1. tetragonal Ga$_2$Pd$_5$AlSi$_2$ (space group P4/mbm, #127): ML-DFT-r2SCAN Drude plasma frequency 4.78 eV
2. orthorhombic HfTi$_2$Al$_3$ (space group Cmmm, #65): ML-DFT-r2SCAN Drude plasma frequency 4.18 eV
3. Y3AgAs6Ir2 (space group C2/m): ML-DFT-r2SCAN Drude plasma frequency 3.06 eV
4. La6Mg2Sc5Al6Ag2 (space group Pmmn): ML-DFT-r2SCAN Drude plasma frequency 1.61 eV
5. tetragonal Sc$_2$MgPt$_4$P$_3$ (space group P$\bar{4}$m2, #115): ML-DFT-r2SCAN Drude plasma frequency 3.32 eV
6. trigonal Ti$_6$Nb$_{16}$ReSi (space group P$\bar{3}$m1, #164): ML-DFT-r2SCAN Drude plasma frequency 3.54 eV
7. cubic Sr$_3$Ag$_4$Al$_4$ (space group I$\bar{4}$3m, #217): ML-DFT-r2SCAN Drude plasma frequency 2.87 eV
8. SrAuIn3 (space group Cmcm): ML-DFT-r2SCAN Drude plasma frequency 4.99 eV
9. Ce4Y2ZrN5 (space group P3m1): ML-DFT-r2SCAN Drude plasma frequency 2.15 eV
10. SrPt2Ge2 (space group P4/nmm): ML-DFT-r2SCAN Drude plasma frequency 4.81 eV
11. orthorhombic LaZn$_3$Ga$_4$ (space group Pmc2$_1$, #26): ML-DFT-r2SCAN Drude plasma frequency 4.12 eV
12. cubic Hf$_6$Ir$_7$Ga$_{16}$ (space group Fm$\bar{3}$m, #225): ML-DFT-r2SCAN Drude plasma frequency 2.54 eV
13. Y4Sr5Ag (space group C2/m): ML-DFT-r2SCAN Drude plasma frequency 1.55 eV
14. tetragonal BaCaBiF$_2$ (space group I4mm, #107): ML-DFT-r2SCAN Drude plasma frequency 4.40 eV
15. cubic ScNiAuZn (space group F$\bar{4}$3m, #216): ML-DFT-r2SCAN Drude plasma frequency 6.09 eV
16. orthorhombic VRhIr$_2$ (space group Cmcm, #63): ML-DFT-r2SCAN Drude plasma frequency 4.75 eV
17. Na2Sc2Al4Ga (space group P63/mmc): ML-DFT-r2SCAN Drude plasma frequency 2.92 eV
18. Ca8Co9Cu3Sb4 (space group R-3m): ML-DFT-r2SCAN Drude plasma frequency 1.85 eV
19. rhombohedral RhHf$_3$S$_6$ (space group R$\bar{3}$, #148): ML-DFT-r2SCAN Drude plasma frequency 2.31 eV
20. orthorhombic La$_2$GaAs$_3$ (space group Fmmm, #69): ML-DFT-r2SCAN Drude plasma frequency 1.97 eV
21. HfTaNb4 (space group C2/m): ML-DFT-r2SCAN Drude plasma frequency 6.13 eV
22. trigonal CuGe$_2$Se$_4$ (space group P$\bar{3}$1m, #162): ML-r²SCAN+rVV10 Drude plasma frequency 2.64 eV
23. rhombohedral SrRhCu$_2$Ga$_4$ (space group R$\bar{3}$m, #166): ML-DFT-r2SCAN Drude plasma frequency 5.03 eV
24. orthorhombic YbNiSi$_2$ (space group Cmcm, #63): ML-DFT-r2SCAN Drude plasma frequency 4.05 eV